Neural-network predictions for possibly hypothetical materials (not calculations).

Q: What does an ML model of a dielectric-dependent hybrid+SOC give for the β-Al1.25In0.25Ga0.5O3–β-(Al0.625Ga0.375)2O3 heterointerface, strained to β-Al0.75Ga1.25O3 (010) (remark: this method failed a lab check)?
A: The valence band offset (β-Al1.25In0.25Ga0.5O3 relative to β-Al1.25Ga0.75O3) is -0.1 eV.

Task: estimate the ML-r²SCAN+U result for cubic Hf2 O7 Ra2 [Fd-3m].
Answer: predicted VBM–CBM gap 0.0 eV